A machine-learned model estimated all of the following values to approximate the stated functional; they are not calculations or measurements. Some random noise has been added.

For one Co atom in place of a host Ti atom next to Sc occupying one Ti site in rutile TiO2, surrogate HSE06 gives the pair dissociation energy (energy needed to split the neutral pair into isolated neutral defects) as about 0.8 eV.
When the Ga-on-Zn substitution and Au at an interstitial site on neighbouring sites in ZnTe (F-43m) is treated with surrogate HSE06, the neutral-pair binding energy (positive when the pair is more stable than its separate neutral parts) is 1.1 eV.
Within the surrogate HSE06 approximation, the binding energy (drop in energy from two distant neutral defects to one neutral pair) for a vacancy left by a missing S atom as a nearest neighbour of the C-on-Zn substitution in ZnS (F-43m) takes the value 1.9 eV.
Result for the first-neighbour pair formed by S at an interstitial site and the H_F substitutional defect in fluorite CaF2, surrogate HSE06 level, binding energy (drop in energy from two distant neutral defects to one neutral pair): 3.47 eV.
For a system consisting of the Al_i defect immediately neighbouring the P-on-As substitution in In0.5Ga0.5As, with In and Ga in alternate (001) planes (the real alloy is mostly random), the surrogate HSE06 neutral-pair binding energy is about 0.2 eV.
